According to ML-HSE06 + spin-orbit coupling, the InxAl1−xAs (x = 0.375)–InxGa1−xAs (x = 0.625) heterointerface, (001) orientation, at the in-plane lattice constant of AlP (remark: this method failed a lab check) has a conduction band discontinuity ΔEc (positive if higher in In0.625Ga0.375As) of -0.4 eV.
According to ML-HSE06 + spin-orbit coupling, the In0.3125Ga0.6875As0.9375Sb0.0625–CdxMg1−xSe (x = 0.3125) heterointerface, (001) orientation, at the in-plane lattice constant of GaSb (remark: this method failed a lab check) has a conduction band discontinuity ΔEc (positive if higher in Cd0.3125Mg0.6875Se) of 0.9 eV.
According to ML-HSE06 + spin-orbit coupling, In0.3125Al0.6875As0.1875Sb0.8125/In0.375Ga0.625As on InAs(001) (remark: this method failed a lab check) has a conduction band discontinuity ΔEc (positive if higher in In0.375Ga0.625As) of -1.3 eV.
At the ML-HSE06 + spin-orbit coupling level, MgS0.875Te0.125/In0.1875Al0.8125As on ZnSe(110) (remark: this method failed a lab check) shows a conduction band discontinuity ΔEc (positive if higher in In0.1875Al0.8125As) of -0.2 eV.
According to ML-HSE06 + spin-orbit coupling, In0.8125Ga0.1875As0.875Sb0.125/In0.1875Al0.75Ga0.0625As0.1875Sb0.8125 on GaSb(001) (remark: this method failed a lab check) has a conduction band discontinuity ΔEc (positive if higher in In0.1875Al0.75Ga0.0625As0.1875Sb0.8125) of 1.4 eV.
At the ML-HSE06 + spin-orbit coupling level, In0.875Ga0.125As/In0.8125Ga0.1875As0.125P0.875 on GaAs(001) (remark: this method failed a lab check) shows a conduction band discontinuity ΔEc (positive if higher in In0.8125Ga0.1875As0.125P0.875) of 0.5 eV.
At the ML-HSE06 + spin-orbit coupling level, the InxGa1−xSb (x = 0.125)–In0.125Al0.375Ga0.5As heterointerface, (001) orientation, at the in-plane lattice constant of GaSb (remark: this method failed a lab check) shows a conduction band discontinuity ΔEc (positive if higher in In0.125Al0.375Ga0.5As) of -0.3 eV.
At the ML-HSE06 + spin-orbit coupling level, the MgTe–ZnxCd1−xTe (x = 0.25) heterointerface, (110) orientation, at the in-plane lattice constant of InAs (remark: this method failed a lab check) shows a conduction band discontinuity ΔEc (positive if higher in Zn0.25Cd0.75Te) of -0.7 eV.
According to ML-HSE06 + spin-orbit coupling, the InxGa1−xAs (x = 0.375)–Al0.8125Ga0.1875As0.875P0.125 heterointerface, (001) orientation, at the in-plane lattice constant of GaAs (remark: this method failed a lab check) has a conduction band discontinuity ΔEc (positive if higher in Al0.8125Ga0.1875As0.875P0.125) of 0.5 eV.
According to ML-HSE06 + spin-orbit coupling, GaSb/In0.625Al0.25Ga0.125As0.3125P0.6875 on In0.375Ga0.625Sb(001) (remark: this method failed a lab check) has a conduction band discontinuity ΔEc (positive if higher in In0.625Al0.25Ga0.125As0.3125P0.6875) of -0.3 eV.
At the ML-HSE06 + spin-orbit coupling level, Si0.75Ge0.25/Si0.65625Ge0.34375 on Si(110) (remark: this method failed a lab check) shows a conduction band discontinuity ΔEc (positive if higher in Si0.65625Ge0.34375) of 0.0 eV.
At the ML-HSE06 + spin-orbit coupling level, the AlAs1−xPx (x = 0.3125)–Hg0.3125Zn0.6875S0.875Se0.125 heterointerface, (001) orientation, at the in-plane lattice constant of Si0.375Ge0.625 (remark: this method failed a lab check) shows a conduction band discontinuity ΔEc (positive if higher in Hg0.3125Zn0.6875S0.875Se0.125) of -0.5 eV.
According to ML-HSE06 + spin-orbit coupling, the InAs1−xPx (x = 0.625)–Al0.5Ga0.5As0.5625Sb0.4375 heterointerface, (001) orientation, at the in-plane lattice constant of InP0.8125Sb0.1875 (remark: this method failed a lab check) has a conduction band discontinuity ΔEc (positive if higher in Al0.5Ga0.5As0.5625Sb0.4375) of 0.7 eV.
At the ML-HSE06 + spin-orbit coupling level, the CdxMg1−xTe (x = 0.375)–HgxCd1−xTe (x = 0.4375) heterointerface, (110) orientation, at the in-plane lattice constant of CdTe (remark: this method failed a lab check) shows a conduction band discontinuity ΔEc (positive if higher in Hg0.4375Cd0.5625Te) of -1.1 eV.
According to ML-HSE06 + spin-orbit coupling, In0.25Al0.75N/In0.0625Al0.1875Ga0.75N on GaN(0001) (remark: this method failed a lab check) has a conduction band discontinuity ΔEc (positive if higher in In0.0625Al0.1875Ga0.75N) of 0.0 eV.
According to ML-HSE06 + spin-orbit coupling, the Al0.5625Ga0.4375As0.625Sb0.375–CdxMg1−xS (x = 0.375) heterointerface, (001) orientation, at the in-plane lattice constant of InAs (remark: this method failed a lab check) has a conduction band discontinuity ΔEc (positive if higher in Cd0.375Mg0.625S) of -0.2 eV.